Estimates for ideal, clean interfaces

Pm-3m NbIr3(100) on Fddd RuGa2(111) was studied in ML-predicted r2SCAN+rVV10 (remark: this method failed a lab check: work of separation), where its separation work equals 3.99 J/m^2. rhombohedral NaInSe2(01-12) on top of cubic FeSi(110) was studied in ML-predicted r2SCAN+rVV10, where its separation work equals 1.06 J/m^2. antifluorite Be2C(111) on top of tetragonal Ba2TiSi2O8(110) was studied in ML-predicted r2SCAN+rVV10, where its separation work equals 1.8 J/m^2. Within ML-predicted r2SCAN+rVV10, cubic Laves phase HfMo2(110) on top of perovskite GdGaO3(001) (remark: this method failed a lab check: work of separation) is found to have a separation work of 3.16 J/m^2. Within ML-predicted r2SCAN+rVV10, rock-salt InTe(111) on top of hexagonal TaB2(10-11) is found to have a separation work of 1.24 J/m^2. Within ML-predicted r2SCAN+rVV10, F-43m AgI(110) on P42/mnm MgF2(110) is found to have a separation work of 0.38 J/m^2. Within ML-predicted r2SCAN+rVV10, Fm-3m Co2FeGa(111) on Pnma SrY2O4(100) (remark: this method failed a lab check: work of separation) is found to have a separation work of 1.33 J/m^2. B2 HoMg(110) on top of fcc Pb(111) was studied in ML-predicted r2SCAN+rVV10, where its separation work equals 1.57 J/m^2. Within ML-predicted r2SCAN+rVV10, C2/m Ni3Sn4(001) on I4/mcm BaTe2(101) (remark: this method failed a lab check: work of separation) is found to have a separation work of 1.04 J/m^2. tetragonal Hf3Si2(110) on top of pyrochlore Lu2Sn2O7(110) was studied in ML-predicted r2SCAN+rVV10 (remark: this method failed a lab check: work of separation), where its separation work equals 3.97 J/m^2. Within ML-predicted r2SCAN+rVV10, the interface between Mg(0001) and Sr-terminated orthorhombic perovskite-structured SrZrO3(010) (remark: this method failed a lab check: a work of adhesion's change between two substrates) is found to have an ideal work of separation (W_sep) of 0.74 J/m^2. Within ML-predicted r2SCAN+rVV10, Ga(010) on Ti2N(101) (anti-rutile structure) (remark: this method has passed no lab check, and failed one on pairs that react) is found to have an ideal work of separation (W_sep) of 2.64 J/m^2. monoclinic NbSe3(001) on top of NaCl-type HoN(100) was studied in ML-predicted r2SCAN+rVV10 (remark: this method failed a lab check: work of separation), where its separation work equals 0.86 J/m^2. cubic TiC(100) on top of cubic KZnF3(100) was studied in ML-predicted r2SCAN+rVV10 (remark: this method failed a lab check: work of separation), where its separation work equals 1.21 J/m^2. Within ML-predicted r2SCAN+rVV10, hexagonal WC(11-20) on top of orthorhombic RbO(011) (remark: this method failed a lab check: work of separation) is found to have a separation work of 0.51 J/m^2. monoclinic Ga2Se3(010) on top of rhombohedral LaAlO3(11-20) was studied in ML-predicted r2SCAN+rVV10, where its separation work equals 0.87 J/m^2.